Machine-learning estimates, not calculations

{"compound": "diamond (C)", "system": "nearest-neighbor Fe(i)–V(C) pair", "method": "ML-predicted HSE06", "complex binding energy for Fermi energy at mid-gap (energy released on pairing) [eV]": 6.52}
{"compound": "monoclinic HfO2", "space_group": "P21/c", "system": "Ca on Hf's site next to Ca on Hf's site", "method": "estimated HSE06", "complex binding energy for Ca(Hf)× + Ca(Hf)× + h⁺ ⇌ (Ca(Hf)–Ca(Hf))• (energy released on pairing) [eV]": 0.81}
{"compound": "wurtzite ZnO", "system": "nearest-neighbor H(i)–C(i) pair", "method": "ML-estimated HSE06", "remark": "shallow levels aren't counted", "charge-state transition level (2+/1+) referenced to the VBM [eV]": 0.78}
{"compound": "wurtzite GaN", "space_group": "#186", "system": "nearest-neighbor Sr(Ga)–Fe(Ga) pair", "method": "estimated HSE06", "complex binding energy for Fe(Ga)× + Sr(Ga)× ⇌ (Fe(Ga)–Sr(Ga))× (energy released on pairing) [eV]": 0.41}
{"compound": "alpha-quartz SiO2", "space_group": "#154", "system": "nearest-neighbor Cd(Si)–As(O) pair", "method": "ML-HSE06", "remark": "shallow levels aren't counted", "charge-state transition level (1-/2-) referenced to the VBM [eV]": 5.48}
{"compound": "wurtzite AlN", "space_group": "P63mc", "system": "Mg on Al's site next to Mn on Al's site", "method": "estimated HSE06", "complex binding energy for Mg(Al)′ + Mn(Al)× ⇌ (Mg(Al)–Mn(Al))′ (energy released on pairing) [eV]": 0.16}
{"compound": "θ-Al2O3", "space_group": "#12", "system": "nearest-neighbor Na(i)–Ta(Al) pair", "method": "ML-HSE06", "remark": "shallow levels aren't counted", "charge-state transition level (2+/1+) referenced to the VBM [eV]": 4.33}
{"compound": "2H-WS2", "space_group": "#194", "system": "nearest-neighbor Y(W)–Sb(W) pair", "method": "estimated HSE06", "remark": "shallow levels aren't counted", "charge-state transition level (2-/3-) under the CBM [eV]": 0.4}
{"compound": "InGaZnO4", "space_group": "#10", "system": "nearest-neighbor Ti(In)–Be(Ga) pair, ordered mixed crystal", "method": "estimated HSE06", "remark": "shallow levels aren't counted", "charge-state transition level (1+/0) referenced to the VBM [eV]": 0.48}
{"compound": "ordered Hf0.5Zr0.5O2", "space_group": "#7", "system": "nearest-neighbor K(i)–N(O) pair, ordered mixed crystal", "method": "ML-HSE06", "complex binding energy for N(O)••• + K(i)• ⇌ (N(O)–K(i))•••• (energy released on pairing) [eV]": -0.26}
{"compound": "diamond-cubic Ge", "system": "single vacancy complexed with a vanadium substitutional", "method": "ML-predicted HSE06", "complex binding energy for Fermi energy at the conduction band edge (energy released on pairing) [eV]": 1.19}
{"compound": "zinc-blende SiC", "system": "nearest-neighbor Sb(C)–O(C) pair", "method": "surrogate HSE06", "complex binding energy for neutral pair from neutral constituents (energy released on pairing) [eV]": 1.25}
{"compound": "zircon (ZrSiO4)", "system": "nearest-neighbor Co(i)–Hf(Zr) pair", "method": "surrogate HSE06", "remark": "shallow levels aren't counted", "charge-state transition level (0/1-) referenced to the VBM [eV]": 5.55}
{"compound": "tetragonal ZrO2", "space_group": "#137", "system": "interstitial chromium (Cr(i)) diffusion, q=+4", "method": "surrogate r²SCAN", "migration barrier [eV]": 2.34}
{"compound": "rhombohedral LaAlO3", "space_group": "R-3c", "system": "Mg on Al's site next to Y on La's site", "method": "estimated HSE06", "complex binding energy for Mg(Al)• + Y(La)× ⇌ (Mg(Al)–Y(La))• (energy released on pairing) [eV]": 0.22}
{"compound": "rutile SnO2", "space_group": "#136", "system": "nearest-neighbor Si(Sn)–C(O) pair", "method": "estimated HSE06", "remark": "shallow levels aren't counted", "charge-state transition level (6+/4+) under the CBM [eV]": 1.77}
{"compound": "MgO", "space_group": "#225", "system": "nearest-neighbor V(O)–In(Mg) pair", "method": "ML-predicted HSE06", "remark": "shallow levels aren't counted", "charge-state transition level (3+/2+) under the CBM [eV]": 4.75}
{"compound": "h-BN", "space_group": "#194", "system": "nearest-neighbor Na(B)–In(B) pair", "method": "ML-predicted HSE06", "complex binding energy for In(B)× + Na(B)′ ⇌ (In(B)–Na(B))′ (energy released on pairing) [eV]": 1.16}
{"compound": "bixbyite In2O3", "system": "nearest-neighbor P(In)–Ca(In) pair", "method": "estimated HSE06", "complex binding energy for Ca(In)′ + P(In)•• ⇌ (Ca(In)–P(In))• (energy released on pairing) [eV]": 1.19}
{"compound": "CaF2", "space_group": "Fm-3m", "system": "Nb on Ca's site next to interstitial Ni", "method": "estimated HSE06", "remark": "shallow levels aren't counted", "charge-state transition level (3+/2+) referenced to the VBM [eV]": 3.78}
{"compound": "bulk 2H-WSe2", "space_group": "#194", "system": "interstitial copper (Cu(i)) diffusion, q=+1", "method": "surrogate r²SCAN", "migration barrier [eV]": 0.62}
{"compound": "diamond cubic Si", "space_group": "#227", "system": "nearest-neighbor Ni(i)–Ge(Si) pair", "method": "ML-HSE06", "complex binding energy for Fermi energy at mid-gap (energy released on pairing) [eV]": -0.07}
{"compound": "beta-Ga2O3", "space_group": "C2/m", "system": "F on O's site next to Re on Ga's site", "method": "ML-estimated HSE06", "complex binding energy for F(O)• + Re(Ga)••• ⇌ (F(O)–Re(Ga))•••• (energy released on pairing) [eV]": -1.36}
{"compound": "cubic Sc2O3", "space_group": "Ia-3", "system": "As on Sc's site next to Zr on Sc's site", "method": "estimated HSE06", "complex binding energy for Fermi energy at the conduction band edge (energy released on pairing) [eV]": 0.62}